According to ML-r2SCAN+rVV10 with HSE06 band edges, P63/mmc AlTi4N3(0001) on P4/nmm BaHCl(101) (remark: this method failed a lab check) has a ΦBn of 0.74 eV.
According to ML-r2SCAN+rVV10 with HSE06 band edges, a Ta(110) [Im-3m]/Bi2Te3(0001) [R-3m] stack (remark: this method failed a lab check) has a ΦBn of -0.62 eV.
At the ML-r2SCAN+rVV10 with HSE06 band edges level, a Nb2GaC(0001) [P63/mmc]/Ca2AsI(0001) [R-3m] stack (remark: this method failed a lab check) shows a ΦBn of 1.10 eV.
According to ML-r2SCAN+rVV10 with HSE06 band edges, I41md NbAs(001) on P42/nmc HfO2(001) (remark: this method failed a lab check) has a ΦBn of 1.60 eV.
According to ML-r2SCAN+rVV10 with HSE06 band edges, an Al(110) [Fm-3m]/YScO3(100) [Pnma] stack (remark: this method failed a lab check) has a ΦBn of 2.15 eV.
At the ML-r2SCAN+rVV10 with HSE06 band edges level, an Y2C3(100) [I-43d]/MgSe(100) [Fm-3m] stack (remark: this method failed a lab check) shows a ΦBn of 0.53 eV.
According to ML-r2SCAN+rVV10 with HSE06 band edges, an YP(100) [Fm-3m]/GeSe(001) [Pnma] stack (remark: this method failed a lab check) has a ΦBn of 0.99 eV.
According to ML-r2SCAN+rVV10 with HSE06 band edges, a PdCu3(100) [Pm-3m]/SrGd2O4(001) [Pnma] stack (remark: this method failed a lab check; 4f levels left out) has a ΦBn of 2.19 eV.
According to ML-r2SCAN+rVV10 with HSE06 band edges, Pmmn CuTe(001) on P-4m2 AlInP2(100) [zincblende (110)] (remark: this method failed a lab check) has a ΦBn of 1.31 eV.
At the ML-r2SCAN+rVV10 with HSE06 band edges level, a Hf3Te2(001) [I4/mmm]/CaAgAs(10-10) [P-62m] stack (remark: this method failed a lab check) shows a ΦBn of 0.25 eV.
At the ML-r2SCAN+rVV10 with HSE06 band edges level, a PrMg(100) [Pm-3m]/Te2SO7(010) [Pmn21] stack, lattice match 2 (remark: this method failed a lab check; 4f levels left out) shows a ΦBn of 2.06 eV.
At the ML-r2SCAN+rVV10 with HSE06 band edges level, a Ti(0001) [P63/mmc]/AgCd2GaS4(100) [Pmn21] stack (remark: this method failed a lab check) shows a ΦBn of 0.16 eV.
At the ML-r2SCAN+rVV10 with HSE06 band edges level, a C(0001) [P63/mmc]/Al4CO4(110) [Cmc21] stack (remark: this method failed a lab check) shows a ΦBn of 2.49 eV.
According to ML-r2SCAN+rVV10 with HSE06 band edges, a TaN(100) [Fm-3m]/Ge(100) [Fd-3m] stack (remark: this method failed a lab check) has a ΦBn of 0.95 eV.
At the ML-r2SCAN+rVV10 with HSE06 band edges level, Fm-3m NbN(100) on P-4m2 Si3Ge(110) [diamond structure (100)] (remark: this method failed a lab check) shows a ΦBn of 0.63 eV.
According to ML-r2SCAN+rVV10 with HSE06 band edges, a Ti2AlN(10-10) [P63/mmc]/GaGeTe(0001) [R-3m] stack (remark: this method failed a lab check) has a ΦBn of 0.23 eV.
At the ML-r2SCAN+rVV10 with HSE06 band edges level, a Ta2Se3(10-1) [P21/m]/CuGaTe2(110) [I-42d] stack (remark: this method failed a lab check) shows a ΦBn of 0.87 eV.
At the ML-r2SCAN+rVV10 with HSE06 band edges level, a Cu15Si4(100) [I-43d]/SrZnF4(001) [I41/a] stack (remark: this method failed a lab check) shows a ΦBn of 1.84 eV.
According to ML-r2SCAN+rVV10 with HSE06 band edges, Im-3m Ta(100) on P-3m1 HfSe2(0001), fit 2 (remark: this method failed a lab check) has a ΦBn of 0.16 eV.
According to ML-r2SCAN+rVV10 with HSE06 band edges, a PrPt2(100) [Fd-3m]/Hf2N2S(0001) [P-3m1] stack (remark: this method failed a lab check; 4f levels left out) has a ΦBn of 0.19 eV.
At the ML-r2SCAN+rVV10 with HSE06 band edges level, a CuAu(001) [P4/mmm]/BeTe(111)A [F-43m] stack, lattice match 4 (remark: this method failed a lab check) shows a ΦBn of 1.42 eV.
According to ML-r2SCAN+rVV10 with HSE06 band edges, a Sn(100) [I41/amd]/BaWO4(001) [I41/a] stack (remark: this method failed a lab check) has a ΦBn of 1.93 eV.
At the ML-r2SCAN+rVV10 with HSE06 band edges level, a MoO2(001) [P42/mnm]/CuInO2(01-12) [R-3m] stack (remark: this method failed a lab check) shows a ΦBn of 0.36 eV.
According to ML-r2SCAN+rVV10 with HSE06 band edges, a Co2MnGa(110) [Fm-3m]/SrO(100) [Fm-3m] stack, lattice match 2 (remark: this method failed a lab check) has a ΦBn of 2.30 eV.
According to ML-r2SCAN+rVV10 with HSE06 band edges, a PtIn2(111) [Fm-3m]/BAs(110) [F-43m] stack (remark: this method failed a lab check) has a ΦBn of 1.51 eV.
According to ML-r2SCAN+rVV10 with HSE06 band edges, an YB6(111) [Pm-3m]/CaCN2(01-12) [R-3m] stack (remark: this method failed a lab check) has a ΦBn of 2.15 eV.
At the ML-r2SCAN+rVV10 with HSE06 band edges level, R-3m Bi4Se3(0001) on I4/mmm CsAuCl3(112) (remark: this method failed a lab check) shows a ΦBn of 0.00 eV.
According to ML-r2SCAN+rVV10 with HSE06 band edges, Pnma NiGe(001) on P4/nmm LaOCl(001) (remark: this method failed a lab check) has a ΦBn of 1.77 eV.
At the ML-r2SCAN+rVV10 with HSE06 band edges level, a ThTe(100) [Pm-3m]/LaAlO3(110) [Pm-3m] stack (remark: this method failed a lab check) shows a ΦBn of 0.33 eV.
At the ML-r2SCAN+rVV10 with HSE06 band edges level, a TiRu(110) [Pm-3m]/Al5C3N(0001) [P63/mmc] stack (remark: this method failed a lab check) shows a ΦBn of 0.58 eV.
According to ML-r2SCAN+rVV10 with HSE06 band edges, a VP(10-10) [P63/mmc]/FeP2(101) [Pnnm] stack (remark: this method failed a lab check) has a ΦBn of 0.71 eV.
According to ML-r2SCAN+rVV10 with HSE06 band edges, Cmcm YGe(001) on Pnma LaAsTe(101) (remark: this method failed a lab check) has a ΦBn of 0.01 eV.